Machine-learning estimates, not calculations

When P4_2/mnm IrO2(100) grown on Fm-3m InTe(100) is calculated with ML-r2SCAN+rVV10, the work of separation is 1.6 J/m². When Pm-3m LaSn3(100) grown on Pm-3m RuAl(100) is calculated with ML-r2SCAN+rVV10, the work of separation is 4.4 J/m². We ran ML-r2SCAN+rVV10 on Pm-3n Nb3Te(111) grown on P6_3/mmc Sr(10-10) and found that its work of separation is 1.7 J/m². We ran ML-r2SCAN+rVV10 on Pnnm PtGe2(110) grown on Amm2 BaTiO3(100) (remark: this method failed a lab check: work of separation) and found that its work of separation is 0.9 J/m².